At the ML-r²SCAN level, Li6MgTe4 (#137) (remark: without LO-TO splitting) shows a highest zone-center phonon of 383 cm-1.
According to ML-r²SCAN, ErLi2Ni2 (#139) (remark: without LO-TO splitting) has a highest zone-center phonon of 392 cm-1.
According to ML-r2SCANh, Ni2Nb2O7 (#63) (remark: without LO-TO splitting) has a highest zone-center phonon of 903 cm-1.
At the ML-PBEsol+U level, orthorhombic copper niobate (remark: without LO-TO splitting) shows a highest zone-center phonon of 871 cm-1.
According to ML-HSE06, CaMg(O2)2 (#14) (remark: without LO-TO splitting) has a highest zone-center phonon of 968 cm-1.
At the ML-r²SCAN level, BaBiO(VO4) (#2) (remark: without LO-TO splitting) shows a highest zone-center phonon of 895 cm-1.
At the ML-r²SCAN level, Tl2Hf2O5 (#2) (remark: without LO-TO splitting) shows a highest zone-center phonon of 746 cm-1.
According to ML-r2SCAN+U, Sr2NaO4 (#14) (remark: without LO-TO splitting) has a highest zone-center phonon of 891 cm-1.
According to ML-r²SCAN, Zn3Si2Ir3Ru2Pt2 (#10) (remark: without LO-TO splitting) has a highest zone-center phonon of 348 cm-1.
According to ML-r2SCAN+U, KPt(TeO4)2·H2O (#11) (remark: without LO-TO splitting) has a highest zone-center phonon of 3668 cm-1.
At the ML-r2SCAN+rVV10 level, BeGeP2 (#33) (remark: without LO-TO splitting) shows a highest zone-center phonon of 601 cm-1.
At the ML-r²SCAN level, Ca7Ti15In2O40 (C2) (remark: without LO-TO splitting) shows a highest zone-center phonon of 800 cm-1.